Compound	Space group	Case	Theory	Remark	Result
a-ZrO2–MoSb interface	-	-	ML-r²SCAN	a learned potential made the glass; this method failed a lab check	effective work function 4.48 eV
BaSe (100)/TbN (100) interface	-	-	ML-r²SCAN+rVV10	this method failed a lab check	work of separation 0.52 J/m²
La3Zr2Mn4Si6Pt29	Immm	-	ML-r²SCAN	-	phonon-limited resistivity at 300 K 43.1 μΩ cm
Sc3SnGe2F21	C2/c	-	ML-r²SCAN	-	mean electron effective mass 3.5 m_e
melt-quenched amorphous S82Te16Ga2	-	-	an ML model of a learned potential	-	density 2.84 g/cm³
Ge3Pd6S7N6	R3m	-	ML-r²SCAN+rVV10	-	estimated band gap 0.00 eV
amorphous Sb23Ge5Se54Te18	-	-	ML-r²SCAN+D3	a learned potential made the glass	estimated gap without tail states 1.16 eV
Ta3Sn on 6H-SiC(000-1)	-	-	ML-r²SCAN with HSE06 band edges	this method failed a lab check	electron barrier 1.39 eV
W (110)–LaGaO3 (010) interface	-	-	ML-r²SCAN+rVV10	this method failed a lab check	work of separation 2.95 J/m²
Zr3Ir/AlGaAs2 (001)	-	-	ML-r²SCAN with HSE06 band edges	this method failed a lab check	electron barrier 0.70 eV
film of a-Al0.7Ta0.3O1.54N0.17 on MoTe2 monolayer	-	-	ML-r²SCAN with hybrid band edges	a learned potential made the glass; this method failed a lab check	electron barrier 1.07 eV
Ga2MoS6	P-31m	(11-20) surface, from the bulk band edges	ML-r²SCAN	-	ionization energy 6.11 eV
TlAu31S16	R-3m	(0001) surface	ML-r²SCAN	-	ionization energy 5.63 eV
Ta2C (0001)/BeS (111)A contact, lattice match 3	-	-	ML-r²SCAN+rVV10 with HSE06 band edges	this method failed a lab check	electron barrier 1.12 eV
Al7RuW12O48	P1	-	ML-HSE06	-	estimated band gap 2.68 eV
LaGd2InSiO8	P-1	-	ML-r²SCAN	-	hole mass 6.4 m_e